ML estimates for possibly hypothetical materials (not simulated directly).

Q: What does ML-r2SCAN with HSE06's shift give for amorphous ZnNaON (48.4 at.% Zn, 5.4 at.% Na, 36.5 at.% O and 9.7 at.% N) (remark: a learned potential made the glass; this method failed a lab check)?
A: The estimated optical gap E_opt from Tauc extrapolation is 1.97 eV.

Task: estimate the ML-DFT-r2SCAN result for Hf7TiSn8O32 in Fmmm.
Answer: E_form -2.77 eV/atom

Q: What does ML-DFT-r2SCAN give for Hf2CAs in P63/mmc?
A: The incompressibility is 177 GPa.

Task: estimate the ML-r2SCAN+rVV10 with HSE06 band edges result for O incorporated on the As sublattice in KBaMg3As3 in P4/nmm (under the most favorable growth conditions for the defect) (remark: further charges may be stable).
Answer: defect formation energy E^f for a mid-gap Fermi level 1.39 eV

Task: estimate the ML-DFT-r2SCAN result for Hf4PbO9 in P-1.
Answer: E_form -3.43 eV/atom

Q: What does ML-DFT-r2SCAN give for a Na2Hf3N4(0001) slab in R-3m?
A: The E_surf is 0.39 J/m2.

Task: estimate the ML-r2SCAN+rVV10 result for O30H22N6 in P-1.
Answer: E_form -0.74 eV/atom

Q: What does ML-r2SCAN+rVV10 with HSE06 band edges give for tetragonal CuGaS2(110)/cubic KZnF3(110)?
A: The valence band step from KZnF3 to CuGaS2 is 3.63 eV.

Q: What does ML-DFT-r2SCAN give for titanium containing dissolved gallium at 400 kelvin?
A: The grain boundary segregation free energy is -0.23 eV.

Q: What does ML-r2SCAN+rVV10 give for Rb3NbTe2Se2 in Fmm2?
A: The hole effective mass is 1.03 m_0.

Task: estimate the ML-DFT-r2SCAN result for Be2UO5 in Pnma.
Answer: hole effective mass 2.76 m_0

Q: What does ML-DFT-HSE06 give for a Mg3SeO2(001) slab in Immm (from the bulk band edges)?
A: The ionization potential is 5.20 eV.

Q: What does ML-r2SCAN+rVV10 give for an In3Sn4(4-3-11) slab in R-3?
A: The WF is 4.13 eV.

Task: estimate the ML-r2SCAN+rVV10 result for amorphous Si49Ti27Sr24 oxynitride with 12% N (remark: a learned potential made the glass).
Answer: Young's modulus of elasticity 81 GPa

Task: estimate the ML-r2SCAN+rVV10 with HSE06 band edges result for a TiC(100) contact to monolayer Sb2Te3 (remark: this method failed a lab check).
Answer: n-type Schottky barrier 0.01 eV

Task: estimate the ML-DFT-r2SCAN result for Pr3Sm3In4Ru6Rh6 in Im-3m.
Answer: E_form -0.45 eV/atom

Q: What does ML-DFT-HSE06 give for CaMgZnP2 in P3m1?
A: The estimated band gap is 1.75 eV.

Q: What does ML-r2SCAN+rVV10 with HSE06 band edges give for a fcc Pt(111) contact on tetragonal BaO2(001) (remark: this method failed a lab check)?
A: The n-type Schottky barrier is 2.69 eV.

Task: estimate the ML-r2SCAN+rVV10 with HSE06 band edges result for the Ru(0001)/matlockite-structured BiOCl(001) interface.
Answer: n-type Schottky barrier -0.06 eV

Q: What does ML-r2SCANh give for Y2HfO5 in P21/c?
A: The εs is 22.1.

Q: What does ML-DFT-r2SCAN give for Ge and Te on each other's sites in ZrGeTe in P4/nmm (charge: 0)?
A: The swap energy ΔE_swap for two nearby atoms is 2.61 eV.

Q: What does ML-RPBE give for an orthorhombic thulium manganite(111) slab?
A: The DFT-RPBE adsorption energy E_ads of N is 1.57 eV.

Q: What does ML-DFT-HSE06 give for LiAs (lithium monoarsenide) in P21/c?
A: The estimated band gap is 1.00 eV.

Q: What does ML-HSE06 with spin–orbit coupling give for In0.75Ga0.25As0.3125P0.6875/In0.375Al0.125Ga0.5As0.5625P0.4375 on GaSb(001) (remark: this method failed a lab check)?
A: The valence band step from In0.375Al0.125Ga0.5As0.5625P0.4375 to In0.75Ga0.25As0.3125P0.6875 is -0.12 eV.

Task: estimate the ML-DFT-HSE06 result for BaSr2B12Te21 in P2/c.
Answer: estimated band gap 1.55 eV

Task: estimate the ML-DFT-HSE06 result for La2Al2SiS8 in Cmc21.
Answer: estimated band gap 3.22 eV

Q: What does ML-DFT-PBEsol give for Sc3Cu2Te4Se in R-3?
A: The estimated band gap is 0.00 eV.

Task: estimate the ML-DFT-r2SCAN result for crystalline RuTi on amorphous ZrO2 with 2 O/nm² between them (remark: a learned potential made the glass; this method failed a lab check).
Answer: eWF 3.81 eV

Task: estimate the ML-DFT-r2SCAN result for CaNiCuAl in R3m.
Answer: estimated band gap 0.00 eV

Q: What does ML-r2SCAN+rVV10 give for C6H12O in Pc?
A: The shear modulus of elasticity is 5.6 GPa.

Task: estimate the ML-r2SCAN+rVV10 with HSE06 band edges result for Nb(110) on Ta2O5(100) (B-type pentoxide structure).
Answer: n-type Schottky barrier 0.85 eV

Q: What does ML-r2SCAN+rVV10 give for a hexagonal Ta2GaC(0001)/C15 MgCu2(111) junction (remark: this method failed a lab check)?
A: The interfacial work of separation is 4.28 J/m2.